Neural-network predictions for possibly hypothetical materials:

Formula	Space group	Functional	Estimated onset above band gap [eV]
tetragonal Sr2SbF	P4/nmm, tetragonal	ML-r2SCAN shifted to the HSE06 gap	0.339
monoclinic WCdTe3Se12	Cc, monoclinic	ML-r2SCAN shifted to the HSE06 gap	0.092